ML-r²SCAN+rVV10 with HSE06 band edges gives a Co substitutional on Mg in MgCd<sub>7</sub>Te<sub>8</sub> [F-43m, cubic] (at the chemical potential limit most favorable to the defect) (remark: further charges may be stable) a defect formation energy at mid-gap of 0.5 eV. an ML model of the study of a defect (r²SCAN, against HSE06's band edges) gives a Sb substitutional on S in La<sub>3</sub>InS<sub>6</sub> [P2<sub>1</sub>2<sub>1</sub>2, orthorhombic] (remark: further charges may be stable) a defect formation energy E<sub>f</sub> (E<sub>F</sub> at midgap, most favorable chemical potentials) of 1.4 eV. ML-r²SCAN with HSE06 band edges gives a Mg substitutional on Ga in AgBa<sub>2</sub>GaS<sub>4</sub> [Pmn2<sub>1</sub>, orthorhombic] (at the chemical potential limit most favorable to the defect) (remark: further charges may be stable) a defect formation energy at mid-gap of 0.0 eV. ML-r²SCAN with HSE06 band edges predicts that a Cd vacancy in Cd<sub>2</sub>Ge<sub>2</sub>AsP<sub>3</sub> [C2, monoclinic] (at the chemical potential limit most favorable to the defect) (remark: further charges may be stable) has a defect formation energy at mid-gap of 1.6 eV. ML-r²SCAN+rVV10 with HSE06 band edges gives an Y substitutional on vanadium in V<sub>2</sub>O<sub>3</sub>(SeO<sub>3</sub>)<sub>2</sub> [P2<sub>1</sub>/c, monoclinic] (at the chemical potential limit most favorable to the defect) (remark: further charges may be stable) a defect formation energy at mid-gap of 3.1 eV. ML-r²SCAN with HSE06 band edges predicts that the Ba self-interstitial in BaSrO<sub>2</sub> [Pnma, orthorhombic] (at the chemical potential limit most favorable to the defect) (remark: further charges may be stable) has a defect formation energy at mid-gap of 3.7 eV. ML-r²SCAN+rVV10 with HSE06 band edges predicts that Tl vacancy in TlInAl2Te4 [I-4] (in the growth that favours it most) (remark: further charges may be stable) has a defect formation energy at mid-gap of -0.2 eV. an ML model of the study of a defect (r²SCAN, against HSE06's band edges) predicts that interstitial Mg in Al2O3 [Ia-3] (remark: further charges may be stable) has a defect formation energy E<sub>f</sub> (E<sub>F</sub> at midgap, most favorable chemical potentials) of 2.6 eV. an ML model of the study of a defect (r²SCAN, against HSE06's band edges) gives a Fe substitutional on Ge in alpha-Ge<sub>3</sub>N<sub>4</sub> (remark: further charges may be stable) a defect formation energy E<sub>f</sub> (E<sub>F</sub> at midgap, most favorable chemical potentials) of 2.0 eV. ML-r²SCAN+rVV10 with HSE06 band edges predicts that Y vacancy in YSbSe3 [R3m] (in the growth that favours it most) (remark: further charges may be stable) has a defect formation energy at mid-gap of 0.0 eV. ML-r²SCAN with HSE06 band edges predicts that a Li substitutional on Sr in SrW<sub>3</sub>O<sub>10</sub> [P2<sub>1</sub>/c, monoclinic] (at the chemical potential limit most favorable to the defect) (remark: further charges may be stable) has a defect formation energy at mid-gap of 1.5 eV. ML-r²SCAN+rVV10 with HSE06 band edges gives antisite Y on the Al sublattice in YAlAs<sub>2</sub> [I-42d, tetragonal] (at the chemical potential limit most favorable to the defect) (remark: further charges may be stable) a defect formation energy at mid-gap of 1.4 eV. ML-r²SCAN with HSE06 band edges gives Ta on Te's site in MoTe2 [R3m] (in the growth that favours it most) (remark: further charges may be stable) a defect formation energy at mid-gap of 3.3 eV. ML-r²SCAN with HSE06 band edges predicts that antisite As on the Al sublattice in Al<sub>5</sub>As<sub>3</sub>Se<sub>3</sub> [Pmm2, orthorhombic] (at the chemical potential limit most favorable to the defect) (remark: further charges may be stable) has a defect formation energy at mid-gap of 1.6 eV. ML-r²SCAN with HSE06 band edges predicts that an I substitutional on Te in CuGaTeS [Cc, monoclinic] (at the chemical potential limit most favorable to the defect) (remark: further charges may be stable) has a defect formation energy at mid-gap of 1.3 eV. ML-r²SCAN with HSE06 band edges predicts that a Cl substitutional on O in Ag<sub>2</sub>SO<sub>3</sub> [P2<sub>1</sub>/c, monoclinic] (at the chemical potential limit most favorable to the defect) (remark: further charges may be stable) has a defect formation energy at mid-gap of 1.6 eV. ML-r²SCAN+rVV10 with HSE06 band edges predicts that a Fe substitutional on Ga in BiIn<sub>2</sub>GaS<sub>6</sub> [P2<sub>1</sub>/m, monoclinic] (at the chemical potential limit most favorable to the defect) (remark: further charges may be stable) has a defect formation energy at mid-gap of 0.6 eV. ML-r²SCAN with HSE06 band edges predicts that Ge on P's site in Zn2Si2Sb3P [C2] (in the growth that favours it most) (remark: further charges may be stable) has a defect formation energy at mid-gap of 0.2 eV. ML-r²SCAN with HSE06 band edges gives a Na substitutional on Cd in CdZnSi<sub>2</sub>P<sub>4</sub> [I-4, tetragonal] (at the chemical potential limit most favorable to the defect) (remark: further charges may be stable) a defect formation energy at mid-gap of 1.0 eV. an ML model of the study of a defect (r²SCAN, against HSE06's band edges) gives a Li substitutional on Mg in MgTiB<sub>2</sub>O<sub>6</sub> [C2/c, monoclinic] (remark: further charges may be stable) a defect formation energy E<sub>f</sub> (E<sub>F</sub> at midgap, most favorable chemical potentials) of 0.6 eV. ML-r²SCAN with HSE06 band edges gives a Sb substitutional on Sn in ZnSn<sub>2</sub>O<sub>5</sub> [Cmcm, orthorhombic] (at the chemical potential limit most favorable to the defect) (remark: further charges may be stable) a defect formation energy at mid-gap of -1.2 eV. ML-r²SCAN with HSE06 band edges predicts that an O vacancy in CoO(OH) [Pnma, orthorhombic] (at the chemical potential limit most favorable to the defect) (remark: further charges may be stable) has a defect formation energy at mid-gap of 2.0 eV. ML-r²SCAN+rVV10 with HSE06 band edges predicts that a N substitutional on Se in Cu<sub>2</sub>CdSiTe<sub>2</sub>Se<sub>2</sub> [Fmm2, orthorhombic] (at the chemical potential limit most favorable to the defect) (remark: further charges may be stable) has a defect formation energy at mid-gap of 2.9 eV. an ML model of the study of a defect (r²SCAN, against HSE06's band edges, with one trapped carrier's self-interaction removed) predicts that a F substitutional on Se in CdIr<sub>2</sub>Se<sub>4</sub> [C2/m, monoclinic] (remark: further charges may be stable) has a defect formation energy E<sub>f</sub> (E<sub>F</sub> at midgap, most favorable chemical potentials) of 1.4 eV. ML-r²SCAN+rVV10 with HSE06 band edges predicts that Cd vacancy in MnCd2ZnSe4 [I-4] (in the growth that favours it most) (remark: further charges may be stable) has a defect formation energy at mid-gap of 1.5 eV. ML-r²SCAN+rVV10 with HSE06 band edges gives In on Cd's site in Mg2Cd3TeS4 [I-4m2] (in the growth that favours it most) (remark: further charges may be stable) a defect formation energy at mid-gap of 0.1 eV. an ML model of the study of a defect (r²SCAN, against HSE06's band edges, with one trapped carrier's self-interaction removed) predicts that a N substitutional on O in ZnMg<sub>3</sub>O<sub>4</sub> [Pmn2<sub>1</sub>, orthorhombic] (remark: further charges may be stable) has a defect formation energy E<sub>f</sub> (E<sub>F</sub> at midgap, most favorable chemical potentials) of 3.3 eV. ML-r²SCAN with HSE06 band edges gives Si on P's site in CaP4 [P21/c] (in the growth that favours it most) (remark: further charges may be stable) a defect formation energy at mid-gap of 1.0 eV. ML-r²SCAN with HSE06 band edges predicts that antisite Al on the Sc sublattice in Sc<sub>7</sub>AlO<sub>12</sub> [P-1, triclinic] (at the chemical potential limit most favorable to the defect) (remark: further charges may be stable) has a defect formation energy at mid-gap of 0.4 eV. an ML model of the study of a defect (r²SCAN+rVV10, against HSE06's band edges) gives H in an interstitial position in PbSnTe<sub>2</sub> [P4/mmm, tetragonal] (remark: further charges may be stable) a defect formation energy E<sub>f</sub> (E<sub>F</sub> at midgap, most favorable chemical potentials) of 1.6 eV. ML-r²SCAN+rVV10 with HSE06 band edges gives interstitial H in MgNi3Ge7Mo2O18 [C2] (in the growth that favours it most) (remark: further charges may be stable) a defect formation energy at mid-gap of 1.0 eV. ML-r²SCAN with HSE06 band edges predicts that interstitial H in BaZn2(AsO4)2 [P21/c] (in the growth that favours it most) (remark: further charges may be stable) has a defect formation energy at mid-gap of 0.4 eV.